SrCu6SiPtBr in P-6m2
functional: ML-DFT (r2SCAN)
unscreened plasma frequency: 4.21 eV

rhombohedral GaAlAs2 (gallium aluminum arsenide) in R3m, #160, Sr replacing Ga
functional: an ML model of the study of a defect (r2SCAN, against HSE06's band edges)
remark: further charges may be stable
E_form (mid-gap Fermi level, growth conditions favoring the defect): 2.82 eV

orthorhombic Ca3Bi2Ge3 (calcium bismuth germanide) in Cmcm, #63
functional: ML-DFT (r2SCAN)
formation energy: -0.56 eV/atom

Sr0.5Ca0.5SnO3/SrSn0.5Ti0.5O3 on SrTiO3(001)
functional: an ML model of a dielectric-dependent hybrid + SOC
remark: this method failed a lab check
conduction band offset ΔE_c (positive if lower in Sr0.5Ca0.5SnO3): 0.79 eV

Hf6Mn5Tl2Si3B10 in P-6m2
functional: ML-DFT (r2SCAN)
predicted bandgap energy: 0.00 eV

monolayer Bi2Se3 on Os(10-10)
functional: ML-r2SCAN+rVV10
W_ad (unrelaxed): 4.18 J m-2

trigonal BaLaZn2Ge2 (barium lanthanum zinc germanide) in P-3m1, #164
functional: ML-DFT (r2SCAN)
formation energy: -0.69 eV/atom

tetragonal CaHfN2 (calcium hafnium nitride) in I41/amd, #141
functional: ML-DFT (r2SCAN)
bulk modulus K: 186 GPa